NiAl(110)/monolayer SnS contact / ML-r²SCAN+rVV10 / W$_{ad}$ (unrelaxed) 1.08 J m-2
SmPtGe in P-3 / ML-r²SCAN, quasi-harmonic to first order / r2SCAN-calculated average linear thermal expansivity at room temperature 10.9 ppm/K
V on diamond(001) / ML-r²SCAN with HSE06 band edges (remark: this method failed a lab check) / Schottky barrier Φ$_n$ 3.78 eV
tetragonal BaCa$_3$CO$_6$ in P4/ncc, No. 130 / ML-HSE06 / predicted energy gap 5.22 eV
cubic copper niobium sulfide in P$\bar{4}$3m, No. 215, titanium on the niobium site (TiNb), at the allowed chemical potentials that minimize its formation energy / ML-r²SCAN with HSE06 band edges (remark: further charges may be stable) / midgap formation energy -0.25 eV
orthorhombic SbO(PO$_4$) in P2$_1$2$_1$2$_1$, No. 19, phosphorus interstitial (P$_\text{i}$), at the allowed chemical potentials that minimize its formation energy / ML-r²SCAN with HSE06 band edges (remark: further charges may be stable) / midgap formation energy 3.53 eV
tetragonal SrLa$_2$Nb$_2$MoO$_{12}$ in I4$_1$/a, No. 88 / ML-HSE06 / predicted energy gap 5.02 eV
monoclinic Na$_2$NdAlO$_4$ in Pc, No. 7 / ML-r2SCAN (remark: without LO-TO splitting) / top zone-centre optical mode 774 1/cm
Ti2VB3 in Cmcm / ML-r2SCAN / ρ(300 K) 16.1 μΩ-cm
monoclinic Sc$_2$Cr$_3$Si$_4$ in P2$_1$/c, No. 14 / ML-r2SCAN / formation enthalpy -0.55 eV atom⁻¹
amorphous K-In-Ge (32 at.% In and 11 at.% Ge, balance K) / ML-r²SCAN+rVV10 (remark: a learned potential made the glass) / ΔE$_{form}$ -0.18 eV atom⁻¹
tetragonal HoY$_2$Ga$_3$O$_9$ in I4$_1$/a, No. 88, temperature: 300 / ML-r2SCAN / lattice contribution to the thermal conductivity at room temperature (directional average, single isotope per element, r2SCAN + BTE) 4.5 W m-1 K-1
tetragonal Sr$_2$Ir$_2$GaSi in P4mm, No. 99 / ML-r2SCAN / bulk modulus K 47.9 GPa
tetragonal W$_2$Zn(111) slab in I4/mcm, No. 140 / ML-r2SCAN / work function 4.46 eV
Sb(0001) on CaMoO4(112) (scheelite structure) / ML-r²SCAN+rVV10 with HSE06 band edges / Schottky barrier Φ$_n$ 0.79 eV
Hf3Sr on amorphous HfSiO4 / ML-r2SCAN (remark: a learned potential made the glass) / W$_{sep}$ (unrelaxed) 2.35 J m-2